Estimated by a model fitted to DFT

When La<sub>2</sub>SiO<sub>5</sub>(100) with a tetragonal GeO<sub>2</sub>(110) overlayer is calculated with ML-r2SCAN+rVV10, the work per unit area to separate the interface into two free surfaces is 1.44 J m⁻².
We ran ML-r2SCAN+rVV10 on AlWO<sub>4</sub>(20-1) with a Sn(100) overlayer (remark: this method failed a lab check: work of separation) and found that its work per unit area to separate the interface into two free surfaces is 0.73 J m⁻².
When Ta<sub>3</sub>I<sub>7</sub>(001) with a LuRh<sub>2</sub>(100) overlayer is calculated with ML-r2SCAN+rVV10 (remark: this method failed a lab check: work of separation), the work per unit area to separate the interface into two free surfaces is 0.94 J m⁻².
We ran ML-r2SCAN+rVV10 on P63/mmc Zn(0001) on Pm-3m MgAg(110) and found that its work per unit area to separate the interface into two free surfaces is 1.64 J m⁻².
When BaTe<sub>3</sub>(001) with a SrO<sub>2</sub>(001) overlayer is calculated with ML-r2SCAN+rVV10, the work per unit area to separate the interface into two free surfaces is 0.24 J m⁻².
We ran ML-r2SCAN+rVV10 on CdF<sub>2</sub>(111) with a Pd(100) overlayer (remark: this method failed a lab check: work of separation) and found that its work per unit area to separate the interface into two free surfaces is 0.81 J m⁻².
We ran ML-r2SCAN+rVV10 on CaZrO<sub>3</sub>(100) with a ZrRh<sub>3</sub>(110) overlayer (remark: this method failed a lab check: work of separation) and found that its work per unit area to separate the interface into two free surfaces is 2.31 J m⁻².
We ran ML-r2SCAN+rVV10 on Ca(001) on C(111) (diamond structure) (remark: this method failed its lab check) and found that its reversible work per unit area to separate the interface into two free surfaces is 1.53 J m⁻².
We ran ML-r2SCAN+rVV10 on DyNiSb(110) with a CaF<sub>2</sub>(110) overlayer and found that its work per unit area to separate the interface into two free surfaces is 0.83 J m⁻².
When KGa<sub>3</sub>(112) with a ZnO(11-20) overlayer is calculated with ML-r2SCAN+rVV10, the work per unit area to separate the interface into two free surfaces is 0.97 J m⁻².
We ran ML-r2SCAN+rVV10 on ScNiBi(110) with a hexagonal Co(0001) overlayer (remark: this method failed a lab check: work of separation) and found that its work per unit area to separate the interface into two free surfaces is 2.81 J m⁻².
We ran ML-r2SCAN+rVV10 on InS(100) with a monoclinic HfZrO<sub>4</sub>(001) [ferroelectric hafnia (100)] overlayer and found that its work per unit area to separate the interface into two free surfaces is 0.67 J m⁻².
When tetragonal BaTiO<sub>3</sub>(100) with a LaS(100) overlayer is calculated with ML-r2SCAN+rVV10 (remark: this method failed a lab check: work of separation), the work per unit area to separate the interface into two free surfaces is 2.84 J m⁻².
We ran ML-r2SCAN+rVV10 on Cmmm Nb5B6(010) on Pnma Pt2Ge3(001) and found that its work per unit area to separate the interface into two free surfaces is 3.63 J m⁻².
When ScN(100) with a TiAl(001) overlayer is calculated with ML-r2SCAN+rVV10 (remark: this method failed a lab check: work of separation), the work per unit area to separate the interface into two free surfaces is 2.55 J m⁻².
When Pd(001) on NbO(110) (niobium monoxide structure) is calculated with ML-r2SCAN+rVV10 (remark: this method has passed no lab check, and failed one on pairs that react), the reversible work per unit area to separate the interface into two free surfaces is 3.64 J m⁻².
When Pm-3m HfRu(100) on Fm-3m BaF2(111) is calculated with ML-r2SCAN+rVV10 (remark: this method failed a lab check: work of separation), the work per unit area to separate the interface into two free surfaces is 0.86 J m⁻².
When Pm-3m TmTl(111) on Fd-3m LaRh2(111) is calculated with ML-r2SCAN+rVV10, the work per unit area to separate the interface into two free surfaces is 2.97 J m⁻².
We ran ML-r2SCAN+rVV10 on KH(110) with a MoO<sub>3</sub>(100) overlayer and found that its work per unit area to separate the interface into two free surfaces is 0.82 J m⁻².
We ran ML-r2SCAN+rVV10 on LaBr<sub>3</sub>(11-20) with an InSb(100) overlayer and found that its work per unit area to separate the interface into two free surfaces is 0.23 J m⁻².
When the Pd(001)/ThO<sub>2</sub>(111) (fluorite structure) interface is calculated with ML-r2SCAN+rVV10 (remark: this method failed a lab check: a work of adhesion's change between two substrates), the reversible work per unit area to separate the interface into two free surfaces is 1.37 J m⁻².
When GaF<sub>3</sub>(0001) with a BaCu<sub>2</sub>Se<sub>2</sub>(001) overlayer is calculated with ML-r2SCAN+rVV10, the work per unit area to separate the interface into two free surfaces is 1.2 J m⁻².
We ran ML-r2SCAN+rVV10 on ZrB<sub>2</sub>(10-11) with an Er(0001) overlayer and found that its work per unit area to separate the interface into two free surfaces is 3.22 J m⁻².
We ran ML-r2SCAN+rVV10 on TbZn(100) with a Mo<sub>5</sub>Si<sub>3</sub>(110) overlayer and found that its work per unit area to separate the interface into two free surfaces is 3.53 J m⁻².